Machine-learning estimates for possibly hypothetical materials:

Q: What does ML-r²SCAN+SOC give for Sr4CN4 (Pnma)?
A: The r2SCAN+SOC band gap is 1.6 eV.

Task: estimate the ML-r²SCAN+SOC result for Ir2Pd3H12 (P-3m1).
Answer: r2SCAN+SOC band gap 0.6 eV

Q: What does ML-r²SCAN+SOC give for RbYN4H8 (C2/c)?
A: The r2SCAN+SOC band gap is 3.2 eV.

Q: What does ML-r²SCAN+SOC give for ThLiNaO3 (Cmcm)?
A: The r2SCAN+SOC band gap is 3.9 eV.

Q: What does ML-r²SCAN+SOC give for C18H16CuNa2O16 (P-1)?
A: The r2SCAN+SOC band gap is 1.8 eV.

Task: estimate the ML-r²SCAN+SOC result for AlGa2P3 (Cmc21).
Answer: r2SCAN+SOC band gap 1.9 eV

Task: estimate the ML-r²SCAN+SOC result for C4H16Cl6As2Sb (Pnnm).
Answer: r2SCAN+SOC band gap 2.5 eV

Q: What does ML-r²SCAN+SOC give for Tb2O4 (C2/m) (remark: 4f levels left out)?
A: The r2SCAN+SOC band gap is 4.3 eV.

Q: What does ML-r²SCAN+SOC give for MgGaF5 (Immm)?
A: The r2SCAN+SOC band gap is 6.7 eV.

Task: estimate the ML-r²SCAN+SOC result for TaO(PO4) (tantalum oxyphosphate) (Pna21).
Answer: r2SCAN+SOC band gap 3.8 eV

Q: What does ML-r²SCAN+SOC give for Ag2CeLa2O6 (R-3m)?
A: The r2SCAN+SOC band gap is 1.9 eV.

Q: What does ML-r²SCAN+SOC give for AlYSr2S5 (Cmc21)?
A: The r2SCAN+SOC band gap is 2.6 eV.

Task: estimate the ML-r²SCAN+SOC result for Rb2Te5 (C2/m).
Answer: r2SCAN+SOC band gap 0.5 eV

Task: estimate the ML-r²SCAN+SOC result for Ag6La3Sb3Se4S8 (P2/m).
Answer: r2SCAN+SOC band gap 1.1 eV

Task: estimate the ML-r²SCAN+SOC result for MgNa2Ge (P63/mmc).
Answer: r2SCAN+SOC band gap 0.1 eV

Q: What does ML-r²SCAN+SOC give for Bi2TiS8 (P-4n2)?
A: The r2SCAN+SOC band gap is 0.8 eV.

Task: estimate the ML-r²SCAN+SOC result for K4UO2(CO3)3 (Cc).
Answer: r2SCAN+SOC band gap 2.3 eV

Task: estimate the ML-r²SCAN+SOC result for Ag5TlI6 (C2/m).
Answer: r2SCAN+SOC band gap 1.8 eV

Q: What does ML-r²SCAN+SOC give for AlCu2YSr2O7 (Ima2)?
A: The r2SCAN+SOC band gap is 0.9 eV.

Q: What does ML-r²SCAN+SOC give for ScAuSrSe3 (P21/m)?
A: The r2SCAN+SOC band gap is 0.2 eV.

Q: What does ML-r²SCAN+SOC give for SnPb2SrS4 (Pmma)?
A: The r2SCAN+SOC band gap is 0.3 eV.

Task: estimate the ML-r²SCAN+SOC result for Y2TaGa4SbO12 (P21).
Answer: r2SCAN+SOC band gap 2.3 eV

Q: What does ML-r²SCAN+SOC give for Th2TiS6 (C2/m)?
A: The r2SCAN+SOC band gap is 1.1 eV.

Task: estimate the ML-r²SCAN+SOC result for YLa2IO8 (P21/c).
Answer: r2SCAN+SOC band gap 3.1 eV